Machine-learning estimates, not calculations

Q: What does ML-r2SCAN+rVV10 give for P6/mmm TiB2(10-12) on P63/mmc PtSn(10-11)?
A: The interfacial work of separation is 3.2 J/m2.

Task: estimate the ML-r2SCAN+rVV10 result for Cr5B3(001) (I4/mcm) on lanthanum tantalate (011) (P21/c) (remark: this method failed a lab check: work of separation).
Answer: interfacial work of separation 1.8 J/m2

Q: What does ML-r2SCAN+rVV10 give for copper(111) (Fm-3m) on tungsten monoboride (112) (I41/amd)?
A: The interfacial work of separation is 3.4 J/m2.

Task: estimate the ML-r2SCAN+rVV10 result for titanium monoselenide (10-10) (P63/mmc) on Mo3Ga(100) (Pm-3n).
Answer: interfacial work of separation 2.6 J/m2

Task: estimate the ML-r2SCAN+rVV10 result for I4/mcm TiSb2(110) on Fm-3m AgBr(100) (remark: this method failed a lab check: work of separation).
Answer: interfacial work of separation 1.1 J/m2

Q: What does ML-r2SCAN+rVV10 give for magnesium oxide (100) (Fm-3m) on SnSb2Te4(0001) (R-3m)?
A: The interfacial work of separation is 0.3 J/m2.

Q: What does ML-r2SCAN+rVV10 give for LaNi2(100) (Fd-3m) on NbGa3(112) (I4/mmm)?
A: The interfacial work of separation is 3 J/m2.

Task: estimate the ML-r2SCAN+rVV10 result for NiMnSb(100) (F-43m) on Ba3SnO(100) (Pm-3m).
Answer: interfacial work of separation 1.9 J/m2

Q: What does ML-r2SCAN+rVV10 give for Ta4AlC3(0001) (P63/mmc) on strontium orthotitanate (110) (I4/mmm) (remark: this method failed a lab check: work of separation)?
A: The interfacial work of separation is 1.6 J/m2.

Task: estimate the ML-r2SCAN+rVV10 result for NbIr(101) (P4/mmm) on GST(0001) (P-3m1) (remark: this method failed a lab check: work of separation).
Answer: interfacial work of separation 1.6 J/m2

Task: estimate the ML-r2SCAN+rVV10 result for P4/nmm SrTiN2(001) on F-43m TiCoSb(110).
Answer: interfacial work of separation 0.8 J/m2

Q: What does ML-r2SCAN+rVV10 give for tantalum hemicarbide (0001) (P-3m1) on Sc5Ge3(0001) (P63/mcm)?
A: The interfacial work of separation is 3.8 J/m2.

Q: What does ML-r2SCAN+rVV10 give for PtSb(10-10) (P63/mmc) on sodium azide (01-12) (R-3m) (remark: this method failed a lab check: work of separation)?
A: The interfacial work of separation is 0.3 J/m2.

Q: What does ML-r2SCAN+rVV10 give for Fm-3m Al(111) on R-3c GaF3(10-14) (remark: this method failed a lab check: work of separation)?
A: The interfacial work of separation is 1.1 J/m2.

Task: estimate the ML-r2SCAN+rVV10 result for P-3m1 PdTe2(0001) on Cmce Ga(111).
Answer: interfacial work of separation 1 J/m2

Task: estimate the ML-r2SCAN+rVV10 result for gallium(111) (Cmce) on TiRu(110) (Pm-3m).
Answer: interfacial work of separation 3.4 J/m2

Q: What does ML-r2SCAN+rVV10 give for Al3Sc(111) on MoN(10−11) (δ-MoN structure) (remark: this method has passed no lab check, and failed one on pairs that react)?
A: The interfacial work of separation is 3.4 J/m2.

Q: What does ML-r2SCAN+rVV10 give for Cmcm ZrSi2(010) on Pm-3m FeNi3(111)?
A: The interfacial work of separation is 4.6 J/m2.

Q: What does ML-r2SCAN+rVV10 give for tungsten(110) (Im-3m) on zinc silicon arsenide (101) (I-42d) (remark: this method failed a lab check: work of separation)?
A: The interfacial work of separation is 2.2 J/m2.

Q: What does ML-r2SCAN+rVV10 give for trinickel diselenide (10-11) (R32) on zirconium tritelluride (001) (P21/m)?
A: The interfacial work of separation is 0.5 J/m2.

Task: estimate the ML-r2SCAN+rVV10 result for indium(101) (I4/mmm) on RbLuS2(0001) (R-3m) (remark: this method failed a lab check: work of separation).
Answer: interfacial work of separation 0.3 J/m2

Task: estimate the ML-r2SCAN+rVV10 result for Cu2CdGeTe4(001) (I-42m) on lanthanum oxybromide (001) (P4/nmm).
Answer: interfacial work of separation 0.3 J/m2

Task: estimate the ML-r2SCAN+rVV10 result for HgIn(11-20) (R-3m) on V8N(100) (P42/mnm).
Answer: interfacial work of separation 3 J/m2

Q: What does ML-r2SCAN+rVV10 give for CsAuCl3(001) (I4/mmm) on carbon(100) (Fd-3m)?
A: The interfacial work of separation is 0.2 J/m2.